Estimates, from a fitted model

For each compound: ML-estimated rigidity modulus [GPa]; ML-estimated Debye temperature [K]; ML-estimated volume modulus [GPa]; ML-estimated formation enthalpy [eV per atom]; ML-estimated highest phonon frequency [cm⁻¹]
Cu-Ag compound Cu0.1Ag0.9, 33.5 235 110 0.02 180
Sn0.15TeGe0.85, 18.1 201 35 -0.23 150
B2GeV5, 156 676 220 -0.65 660
Ta4NbB6, 218 598 300 -0.8 740
sodium neodymium oxide NaNdO2, 49.1 401 90 -3.0 450
scandium barium gallium oxide Sc2BaGa2O7, 63 474 120 -3.1 790
silver magnesium tin sulfide Ag2MgSnS4, 15.8 226 51 -0.65 370
zirconium yttrium oxide Zr0.9Y0.1O1.971, 81 546 180 -3.8 740
Al-Co-Rh-W compound Al0.8Co6.12Rh0.2W0.88, 104 460 210 -0.11 310
zinc gallium fluoride Zn3Ga2F12, 38.1 411 78 -2.8 620
O14P4SrZn3, 38.6 454 74 -2.5 1200
cesium barium fluoride CsBaF3, 16.1 220 37 -3.6 270
Ba(HS)2, 10.4 203 21 -1.1 2700
As3GaTe3, 19.3 198 30 -0.18 240
Ba0.92Ni4Sb10.62Sn1.38, 42.8 254 77 -0.31 220
Ba0.92Ni4Sb7.37Sn4.63, 43.3 264 80 -0.30 210
Ba0.92Ni4Sb5.64Sn6.36 (Im-3), 44.0 265 80 -0.32 200
MgPbF4 (P21), 29.0 304 60 -3.1 480
barium magnesium selenide BaMgSe2, 23.2 232 43 -1.9 270
Na3LaMg3I3Cl9, 10.2 200 21 -2.0 340
iron gallium fluoride Fe0.25Ga0.75F3, 42.0 442 55 -2.8 670
lanthanum cobalt oxide La3Co5O12, 63 434 150 -2.3 700
BaHfSi2S7, 19.4 260 37 -1.4 600
F6GaNa3, 25.7 412 48 -3.1 580